orthorhombic YSiZn4 (space group Cmcm) by ML-r2SCAN → interband part of Im ε(ω) at a photon energy of 1.5 eV 27
rhombohedral La2C (space group R-3m) by ML-r²SCAN+rVV10 → interband part of Im ε(ω) at a photon energy of 1.5 eV 14
Ni3In2Al4 (space group C2/m) by ML-r2SCAN → interband part of Im ε(ω) at a photon energy of 1.5 eV 25
tetragonal SrY2Mg2Zn (space group P4/mmm) by ML-r2SCAN → interband part of Im ε(ω) at a photon energy of 1.5 eV 18
orthorhombic Pt2NiCuGa4 (space group Amm2) by ML-r2SCAN → interband part of Im ε(ω) at a photon energy of 1.5 eV 21
orthorhombic Ti12Zn5Ga2Cu5 (space group Pmmm) by ML-r2SCAN → interband part of Im ε(ω) at a photon energy of 1.5 eV 24
hexagonal Y3Sc6Al4Pd5 (space group P6_3/mmc) by ML-r2SCAN → interband part of Im ε(ω) at a photon energy of 1.5 eV 26
orthorhombic Hf3Ta2Fe4Ir3Rh9 (space group Amm2) by ML-r2SCAN → interband part of Im ε(ω) at a photon energy of 1.5 eV 31
trigonal FePtSn2 (space group P-3m1) by ML-r2SCAN → interband part of Im ε(ω) at a photon energy of 1.5 eV 25
cubic CrCoOP (space group F-43m) by ML-r2SCAN → interband part of Im ε(ω) at a photon energy of 1.5 eV 14
orthorhombic Nb12SnGa3 (space group Pmmm) by ML-r2SCAN → interband part of Im ε(ω) at a photon energy of 1.5 eV 32
cubic CaMg13 (space group Fm-3c) by ML-r2SCAN → interband part of Im ε(ω) at a photon energy of 1.5 eV 33
Ba8Pd2Ge (space group Immm) by ML-r2SCAN → interband part of Im ε(ω) at a photon energy of 1.5 eV 15
monoclinic Sc2Mg2Al3 (space group C2/m) by ML-r2SCAN → interband part of Im ε(ω) at a photon energy of 1.5 eV 28
tetragonal Ta6W5Sn2 (space group I4/mmm) by ML-r2SCAN → interband part of Im ε(ω) at a photon energy of 1.5 eV 30
Y4IrPd2 (space group R-3m) by ML-r2SCAN → interband part of Im ε(ω) at a photon energy of 1.5 eV 19
hexagonal GdFe3B2 (space group P6/mmm) by ML-r2SCAN → interband part of Im ε(ω) at a photon energy of 1.5 eV 24
monoclinic TiPd8In2 (space group C2/m) by ML-r2SCAN → interband part of Im ε(ω) at a photon energy of 1.5 eV 37
Y5MgSe6 (space group C2/m) by ML-r2SCAN → interband part of Im ε(ω) at a photon energy of 1.5 eV 7
orthorhombic La3Ir3In (space group Cmcm) by ML-r2SCAN → interband part of Im ε(ω) at a photon energy of 1.5 eV 23
orthorhombic Mg3CoPt2 (space group Cmmm) by ML-r2SCAN → interband part of Im ε(ω) at a photon energy of 1.5 eV 29
tetragonal Pt2Co3 (space group I4/mmm) by ML-r2SCAN → interband part of Im ε(ω) at a photon energy of 1.5 eV 31
tetragonal Ca2Pd2Zn15 (space group P4_2nm) by ML-r2SCAN → interband part of Im ε(ω) at a photon energy of 1.5 eV 24
orthorhombic Ag5As (space group Amm2) by ML-r2SCAN → interband part of Im ε(ω) at a photon energy of 1.5 eV 28
trigonal Mg2RhGa6 (space group P-3m1) by ML-r2SCAN → interband part of Im ε(ω) at a photon energy of 1.5 eV 35
orthorhombic BaAu2Ga2Sc (space group Cmcm) by ML-r2SCAN → interband part of Im ε(ω) at a photon energy of 1.5 eV 23
tetragonal ScTi2Al4Ge4 (space group P4/m) by ML-r2SCAN → interband part of Im ε(ω) at a photon energy of 1.5 eV 30
rhombohedral Ba2MgAg6Ga (space group R-3m) by ML-r2SCAN → interband part of Im ε(ω) at a photon energy of 1.5 eV 20
CaPd4Si2 (space group P42/mnm) by ML-r2SCAN → interband part of Im ε(ω) at a photon energy of 1.5 eV 23
tetragonal Sc5Co4Mg (space group P4/mmm) by ML-r2SCAN → interband part of Im ε(ω) at a photon energy of 1.5 eV 17
RhHf6N4 (space group Cmcm) by ML-r2SCAN → interband part of Im ε(ω) at a photon energy of 1.5 eV 25
monoclinic MnCo2Si2 (space group C2/m) by ML-r2SCAN → interband part of Im ε(ω) at a photon energy of 1.5 eV 23